In place of calculations or measurements, all entries below give a machine-learned model's estimate of what the named method would yield. Some random noise has been added.

Property: film-substrate work of separation (including relaxation, with the impurity remaining on the surface where it is more stable); system: the Bi(0001)-on-YVO4(100) (zircon structure) interface carrying an amount of C equivalent to 0.62 ML (remark: this method failed a lab check: a work of adhesion's change between two substrates); estimated r2SCAN+rVV10 value: 0.42 J/m².
Within the estimated r2SCAN approximation, the work of separation for Ag(111) deposited over Si impurities at 1.1e15 cm⁻² on IrO2(100) (rutile structure) (remark: not checked against measurements) takes the value 1.09 J/m².
Entry for the Cu(111)/MoO2(100) (tugarinovite structure) junction incorporating 7.3 atoms of Cl per square nanometre (remark: not checked against measurements): estimated r2SCAN separation energy per unit area (after relaxation, impurity kept on the side that minimizes the energy) = 0.5 J/m².
Estimated r2SCAN+rVV10 interfacial work of separation for a layer of Ag(111) on a substrate of TaN(001) (rock salt structure) with N at 9.4 atoms per nm² sandwiched between them (remark: this method has passed no lab check, and failed one on pairs that react): about 1.1 J/m².
Within estimated r2SCAN, the relaxed interfacial work of separation for the interface between Ce(001) and anti-CdI2-type Ta2C(01-11) containing S at a dose of 6.7e14 cm^-2 (remark: not checked against measurements) comes to 1.79 J/m2.
In the estimated r2SCAN description of CoAl(110) on ZrO2(-111) (baddeleyite structure) with 1.4e15 atoms/cm² of F trapped beneath the film (remark: not checked against measurements), the impurity-modified work of separation is 0.6 J/m2.
Estimated work of separation after relaxation for In(101) on Al-ended LiAlO2(101) (γ-LiAlO2 structure) with Cl at a dose of 1.3e15 cm^-2 trapped beneath the film (remark: not checked against measurements) (estimated r2SCAN): about 1.17 J/m².
The work of separation after relaxation obtained with estimated r2SCAN for the TiAl(101)/CaZrO3(001) (orthorhombic perovskite structure) interface with 1.3e15 atoms/cm² of B (remark: not checked against measurements) is 1.5 J/m².
We consider Cu(111) deposited over 9.4 atoms of C per square nanometre on Pd2Si(10-11) (Fe2P structure) (remark: not checked against measurements), for which the estimated r2SCAN relaxed separation work (lower of the values for leaving the impurity on the film or on the substrate) is 1.3 J/m².
Based on estimated r2SCAN+rVV10, the relaxed work of separation (impurity left on the energetically preferred surface) for a layer of Sb(0001) on a substrate of MnP-type NiGe(011) with C at an areal density of 4.9 nm^-2 sandwiched between them (remark: this method has passed no lab check, and failed one on pairs that react) is estimated at 0.5 J/m2.
We consider Fe(110) on O-ended PdCoO2(0001) (delafossite structure) with a sheet density of 1.3e15 Mg atoms per cm² where the two meet (remark: this method has passed no lab check, and failed one on pairs that react), for which the estimated r2SCAN+rVV10 interfacial work of separation (both surfaces relaxed, impurity retained by the one that binds it more strongly) is 4.13 J/m2.
Modelling Sn(100) in contact with Ta-ended TaB2(0001) (aluminium diboride structure) across an interface containing 0.30 ML of F (remark: this method has passed no lab check, and failed one on pairs that react) with estimated r2SCAN+rVV10, one finds that the work of adhesion (energy per area to part the interface into relaxed surfaces, leaving the impurity where the energy is lower) is about 2.37 J/m².
With exchange and correlation described by estimated r2SCAN+rVV10, the relaxed separation work (lower of the values for leaving the impurity on the film or on the substrate) for Ta(110) on MgO(110) (rock salt structure) with S at a coverage of 1 ML where the two meet (remark: this method failed a lab check: a work of adhesion's change between two substrates) is about 0.9 J/m².
Estimated r2SCAN film-substrate work of separation (including relaxation, with the impurity remaining on the surface where it is more stable) for Au(001) in contact with W2C(101) (ζ-Fe2N structure) across an interface containing an amount of Si equivalent to 0.70 ML (remark: not checked against measurements): 1.82 J/m2.
Our estimated r2SCAN estimate of the work of separation (relaxed separated slabs minus the joined interface, per unit area, with the impurity on its preferred side) for the K(110)/TaN-ended TaN(10-11) (tungsten carbide structure) boundary decorated with Mn at 6.5 atoms per nm² (remark: not checked against measurements) is 0.95 J/m².
In this work, the work of separation after relaxation for Mo(110)/NbB(010) (CrB structure) with 13.2 atoms of Mn per square nanometre between film and substrate (remark: this method has passed no lab check, and failed one on pairs that react) at the estimated r2SCAN+rVV10 level is about 6.1 J/m².
For the Rh(111)/lithium niobate-type LiNbO3(11-20) interface after the addition of a sheet density of 5.7e14 S atoms per cm² (remark: not checked against measurements), the relaxed adhesion energy (work per area to split the interface, minimized over which surface keeps the impurity) expected from estimated r2SCAN is about 0.0 J/m².
Note that the estimated r2SCAN+rVV10 work of separation (relaxed separated slabs minus the joined interface, per unit area, with the impurity on its preferred side) for Rh(111) in contact with LaAlO3(10-10) (rhombohedral perovskite structure) across an interface containing N at 7.9 atoms per nm² (remark: this method failed a lab check: a work of adhesion's change between two substrates) is 1.08 J/m².
